Approximate values from a learned model (not simulated directly).

With ML-r2SCAN+rVV10 with HSE06 band edges, we obtain for R-3 CrCl3(0001) on P21/c Ba3P14(010) a valence band offset (CrCl$_3$ relative to Ba$_3$P$_{14}$) of -2.44 eV.

With ML-r2SCAN+rVV10 with HSE06 band edges, we obtain for the LaP(100)/RbSmO$_2$(0001) interface (remark: 4f levels left out) a valence band offset (LaP relative to RbSmO$_2$) of -0.07 eV.

With ML-r2SCAN+rVV10 with HSE06 band edges, we obtain for the BiFeO$_3$(11$\bar{2}$0)/tetragonal GeO$_2$(100) interface a valence band offset (BiFeO$_3$ relative to GeO$_2$) of 0.73 eV.

Calculations on the Nd$_2$O$_2$Se(0001)/AgInO$_2$(01$\bar{1}$2) interface with ML-r2SCAN+rVV10 with HSE06 band edges (remark: 4f levels left out) yield a valence band offset (Nd$_2$O$_2$Se relative to AgInO$_2$) of 0.84 eV.

Calculations on the LiZnN(100)/LuNiSb(110) interface with ML-r2SCAN+rVV10 with HSE06 band edges yield a valence band offset (LiZnN relative to LuNiSb) of -1.15 eV.

With ML-r2SCAN+rVV10 with HSE06 band edges, we obtain for Cmc21 Rb2Se3(010) on Fd-3m Si(111) a valence band offset (Rb$_2$Se$_3$ relative to Si) of -0.91 eV.

Calculations on the IrF$_3$(0001)/CaSO$_4$(100) interface with ML-r2SCAN+rVV10 with HSE06 band edges yield a valence band offset (IrF$_3$ relative to CaSO$_4$) of 2.17 eV.

With ML-r2SCAN+rVV10 with HSE06 band edges, we obtain for the LiCl(100)/TiS$_3$(001) interface a valence band offset (LiCl relative to TiS$_3$) of -2.00 eV.

Calculations on Fm-3m LiBr(100) on F-43m GaP(100) with ML-r2SCAN+rVV10 with HSE06 band edges yield a valence band offset (LiBr relative to GaP) of -2.40 eV.

Calculations on the Zn$_2$PN$_3$(100)/MgSe(100) interface with ML-r2SCAN+rVV10 with HSE06 band edges yield a valence band offset (Zn$_2$PN$_3$ relative to MgSe) of -0.88 eV.

Calculations on P42/m PdS(101) on P21/c Ca3WO6(010) with ML-r2SCAN+rVV10 with HSE06 band edges yield a valence band offset (PdS relative to Ca$_3$WO$_6$) of 2.24 eV.

Calculations on the ZnGa$_2$Se$_4$(100)/GaAs(110) interface with ML-r2SCAN+rVV10 with HSE06 band edges yield a valence band offset (ZnGa$_2$Se$_4$ relative to GaAs) of -1.13 eV.

Calculations on P63mc CdS(10-10) on R-3m YOF(0001) with ML-r2SCAN+rVV10 with HSE06 band edges yield a valence band offset (CdS relative to YOF) of 1.37 eV.

Calculations on the SrCN$_2$(01$\bar{1}$2)/NaTlO$_2$(10$\bar{1}$4) interface with ML-r2SCAN+rVV10 with HSE06 band edges yield a valence band offset (SrCN$_2$ relative to NaTlO$_2$) of 0.75 eV.

Calculations on the SrS(100)/BAs(110) interface with ML-r2SCAN+rVV10 with HSE06 band edges yield a valence band offset (SrS relative to BAs) of -0.47 eV.

With ML-r2SCAN+rVV10 with HSE06 band edges, we obtain for Pn-3m SiC2N4(110) on I41/a NbO2(101) a valence band offset (SiC$_2$N$_4$ relative to NbO$_2$) of -1.83 eV.

With ML-r2SCAN+rVV10 with HSE06 band edges, we obtain for Fm-3m Li2S(111) on P42/mnm GeO2(110) a valence band offset (Li$_2$S relative to GeO$_2$) of 3.15 eV.

Calculations on R-3 Ba2BiSbO6(11-20) on F-43m LiAlSi(100), fit 2 with ML-r2SCAN+rVV10 with HSE06 band edges yield a valence band offset (Ba$_2$BiSbO$_6$ relative to LiAlSi) of -1.72 eV.

Calculations on Pnma Sr2Ge(100) on Fd-3m La2Zr2O7(110) with ML-r2SCAN+rVV10 with HSE06 band edges yield a valence band offset (Sr$_2$Ge relative to La$_2$Zr$_2$O$_7$) of 4.33 eV.

With ML-r2SCAN+rVV10 with HSE06 band edges, we obtain for the CdSiAs$_2$(110)/HgCdTe$_2$(112) [zincblende (110)] interface a valence band offset (CdSiAs$_2$ relative to HgCdTe$_2$) of 0.03 eV.

With ML-r2SCAN+rVV10 with HSE06 band edges, we obtain for Fm-3m LiCl(100) on F-43m AlP(110) a valence band offset (LiCl relative to AlP) of -3.13 eV.

With ML-r2SCAN+rVV10 with HSE06 band edges, we obtain for the ZnSnF$_6$(01$\bar{1}$2)/NaF(100) interface a valence band offset (ZnSnF$_6$ relative to NaF) of -3.39 eV.

With ML-r2SCAN+rVV10 with HSE06 band edges, we obtain for the Li$_2$Se(110)/InP(100) interface, coincidence cell 2 a valence band offset (Li$_2$Se relative to InP) of -1.00 eV.

With ML-r2SCAN+rVV10 with HSE06 band edges, we obtain for P4/nmm BiOF(001) on Pnma LaGaO3(001) a valence band offset (BiOF relative to LaGaO$_3$) of -0.43 eV.

Calculations on the TiPtGe(110)/CaCrO$_4$(101) interface with ML-r2SCAN+rVV10 with HSE06 band edges yield a valence band offset (TiPtGe relative to CaCrO$_4$) of 3.19 eV.

With ML-r2SCAN+rVV10 with HSE06 band edges, we obtain for the Ge$_2$ON$_2$(110)/BaO(100) interface a valence band offset (Ge$_2$ON$_2$ relative to BaO) of -0.73 eV.

Calculations on the Ar(111)/BaNiF$_6$(11$\bar{2}$0) interface with ML-r2SCAN+rVV10 with HSE06 band edges yield a valence band offset (Ar relative to BaNiF$_6$) of -0.44 eV.

With ML-r2SCAN+rVV10 with HSE06 band edges, we obtain for the TiNb$_3$O$_6$(10$\bar{1}$1)/SrO(100) interface a valence band offset (TiNb$_3$O$_6$ relative to SrO) of 1.87 eV.

With ML-r2SCAN+rVV10 with HSE06 band edges, we obtain for LiCoO2(10-14) on a CaO(100) substrate a valence band offset (LiCoO$_2$ relative to CaO) of 0.16 eV.

Calculations on the ThS$_2$(001)/Cu$_3$VSe$_4$(110) interface with ML-r2SCAN+rVV10 with HSE06 band edges yield a valence band offset (ThS$_2$ relative to Cu$_3$VSe$_4$) of -0.43 eV.

Calculations on the ZnF$_2$(110)/AgYTe$_2$(001) interface with ML-r2SCAN+rVV10 with HSE06 band edges yield a valence band offset (ZnF$_2$ relative to AgYTe$_2$) of -4.84 eV.

With ML-r2SCAN+rVV10 with HSE06 band edges, we obtain for P-3m1 Nd2O3(01-11) on P-3m1 TiS2(0001) (remark: 4f levels left out) a valence band offset (Nd$_2$O$_3$ relative to TiS$_2$) of -0.65 eV.